Estimated by a model fitted to DFT

The Si-Ti pair (Si_{B}–Ti_{B}) in h-BN was studied in surrogate HSE06 hybrid DFT, where its pairing energy ((Si_{B}-Ti_{B})^{•} from Si_{B}^{•} + Ti_{B}^{×}, positive means attraction) equals 0.5 eV. Within ML-estimated HSE06 hybrid DFT, Sn on Al's site next to interstitial Cu in alpha-Al2O3 in R-3c is found to have a pairing energy ((Sn_{Al}-Cu_{i})^{••••} from Sn_{Al}^{•} + Cu_{i}^{•••}, positive means attraction) of -1.39 eV. Within estimated HSE06 hybrid DFT, the Mn-Ta pair (Mn_{Zr}–Ta_{Zr}) in monoclinic ZrO2 in P21/c (remark: shallow levels aren't counted) is found to have a (-/2-) level relative to the valence band maximum of 4.88 eV. Vac_{C}-mediated Zr_{C} diffusion in 3C-SiC in F-43m (singly negative) was studied in ML-HSE06 hybrid DFT, where its migration barrier equals 4.78 eV. Within ML-HSE06 hybrid DFT, Ti on Hf's site next to Zn on Hf's site in HfZrO4 in Pc (an ordered alloy) (remark: shallow levels aren't counted) is found to have a (3+/2+) level relative to the valence band maximum of 0.33 eV. The Cu-F pair (Cu_{Ga}–F_{i}) in GaAs was studied in ML-HSE06 hybrid DFT (remark: shallow levels aren't counted), where its (0/-) level relative to the valence band maximum equals 0.3 eV. Vac_{O}-mediated P_{O} diffusion in MgO (net charge 0) was studied in estimated r2SCAN meta-GGA, where its migration barrier equals 4.08 eV. The Mn-Nb pair (Mn_{Ga}–Nb_{Ga}) in GaN was studied in estimated HSE06 hybrid DFT, where its pairing energy (n-type limit, EF = Ec, positive means attraction) equals 0.37 eV. Within surrogate r2SCAN meta-GGA, Fe migration by the interstitial mechanism in LaAlO3 in R-3c (rhombohedral, charge +3) is found to have a migration barrier of 2.14 eV. Diffusion of interstitial vanadium in cuprite Cu2O in Pn-3m (doubly positive) was studied in estimated r2SCAN meta-GGA, where its migration barrier equals 0.73 eV. Nb on Si's site next to P on Si's site in α-quartz SiO2 in P3221 was studied in estimated HSE06 hybrid DFT (remark: shallow levels aren't counted), where its (0/-) level relative to the valence band maximum equals 6.37 eV. Within ML-estimated HSE06 hybrid DFT, the Al-Si pair (Al_{Hf}–Si_{O}) in monoclinic HfO2 (remark: shallow levels aren't counted) is found to have a (-/2-) level relative to the valence band maximum of 3.81 eV. Within surrogate HSE06 hybrid DFT, Vac_{O}-mediated F_{O} diffusion in tetragonal SrTiO3 in I4/mcm (triply positive) is found to have a migration barrier of 0.61 eV. Within ML-HSE06 hybrid DFT, La on Si's site next to interstitial Na in β-Si3N4 in P63/m (remark: shallow levels aren't counted) is found to have a (+/0) level's depth below the conduction band minimum of 5.03 eV. Within ML-estimated HSE06 hybrid DFT, diffusion of interstitial Fe in ZnSe (net charge 0) is found to have a migration barrier of 0.53 eV. Within ML-predicted HSE06 hybrid DFT, the W-Mn pair (W_{Ti}–Mn_{i}) in rutile TiO2 in P42/mnm (remark: shallow levels aren't counted) is found to have a (3+/2+) level relative to the valence band maximum of 2.6 eV. The Ag-Sn pair (Ag_{C}–Sn_{C}) in cubic diamond (C) was studied in surrogate HSE06 hybrid DFT, where its pairing energy (n-type limit, EF = Ec, positive means attraction) equals 0.17 eV. Within ML-predicted HSE06 hybrid DFT, the Mg-Mo pair (Mg_{Ga}–Mo_{Ga}) in monoclinic Ga2O3 is found to have a pairing energy (EF = Ev + Eg/2, positive means attraction) of 0.84 eV. Within ML-HSE06 hybrid DFT, Mn migration by the interstitial mechanism in GeO2 in P42/mnm (rutile, charge 0) is found to have a migration barrier of 0.47 eV. Within ML-estimated HSE06 hybrid DFT, the Ag-N pair (Ag_{La}–N_{O}) in hexagonal La2O3 in P-3m1 is found to have a pairing energy ((Ag_{La}-N_{O})^{•••} from Ag_{La}′ + N_{O}^{••••}, positive means attraction) of 2.75 eV. S on O's site next to a vacancy of In in bixbyite In2O3 in Ia-3 was studied in estimated HSE06 hybrid DFT, where its pairing energy ((S_{O}-Vac_{In})′ from S_{O}^{×} + Vac_{In}′, positive means attraction) equals 3.19 eV. The As-In pair (As_{Al}–In_{Al}) in AlN was studied in ML-estimated HSE06 hybrid DFT, where its pairing energy (EF = Ev + Eg/2, positive means attraction) equals 0.03 eV. Within ML-predicted r2SCAN meta-GGA, diffusion of interstitial Hf in CdTe (singly positive) is found to have a migration barrier of 1.26 eV. Within surrogate HSE06 hybrid DFT, the W-Li pair (W_{In}–Li_{i}) in InGaZnO4 in P2/m (ordered alloy phase) (remark: shallow levels aren't counted) is found to have a (4+/3+) level relative to the valence band maximum of 1.75 eV. The P-Zn pair (P_{Ge}–Zn_{Ge}) in Ge was studied in ML-estimated HSE06 hybrid DFT, where its pairing energy ((P_{Ge}-Zn_{Ge})′ from P_{Ge}^{•} + Zn_{Ge}′′, positive means attraction) equals 0.9 eV. Within ML-HSE06 hybrid DFT, the Ga-Mg pair (Ga_{In}–Mg_{Ga}) in CuAu-I ordered InGaAs2 in P-4m2 (ordered alloy phase) is found to have a pairing energy (neutral defects, positive means attraction) of 0 eV. Within ML-predicted HSE06 hybrid DFT, the Li-H pair (Li_{Si}–H_{i}) in Si2N2O in Cmc21 (remark: shallow levels aren't counted) is found to have a (0/-) level relative to the valence band maximum of 1.66 eV. Within ML-estimated HSE06 hybrid DFT, the Cu-Si pair (Cu_{i}–Si_{i}) in Si is found to have a pairing energy (neutral defects, positive means attraction) of 1.43 eV. Diffusion of interstitial Cu in zircon-type ZrSiO4 in I41/amd (net charge 0) was studied in ML-r2SCAN meta-GGA, where its migration barrier equals 0.12 eV. Co migration by the interstitial mechanism in GaP in F-43m (zinc-blende, charge +1) was studied in ML-predicted r2SCAN meta-GGA, where its migration barrier equals 0.64 eV. The In-Li pair (In_{Sn}–Li_{i}) in alpha-SnO in P4/nmm was studied in surrogate HSE06 hybrid DFT, where its pairing energy ((In_{Sn}-Li_{i})^{×} from In_{Sn}′ + Li_{i}^{•}, positive means attraction) equals 0.3 eV. Diffusion of interstitial Cd in garnet Y3Al5O12 in Ia-3d (net charge 0) was studied in ML-estimated r2SCAN meta-GGA, where its migration barrier equals 0.47 eV.